Neural-network predictions for real and hypothetical materials

Crystal & Space group & Method & Electron mass (along c) [m_e] \\
\hline
SrSO4 & Pnma & ML-DFT-r2SCAN & 0.5 \\
MgNi$_2$F$_6$ & P4$_2$/mnm, No. 136 & ML-r²SCAN+U & 8 \\
BaPuPtF$_{10}$ & P2$_1$, No. 4 & ML-DFT-r2SCAN & 24 \\
KNa$_2$AgO$_2$ & Pnnm, No. 58 & ML-DFT-r2SCAN & 0.8 \\
SrCaAg2N2 & P-3m1 & ML-DFT-r2SCAN & 1.0 \\
SbOCl (antimonyl chloride) & Pnma, No. 62 & ML-r²SCAN+rVV10 & 1.2 \\
Na$_3$ZnCuWO$_6$ & Cmc2$_1$, No. 36 & ML-DFT-r2SCAN & 4 \\
Sr2VS4 & Pnn2 & ML-r²SCAN+rVV10 & 5 \\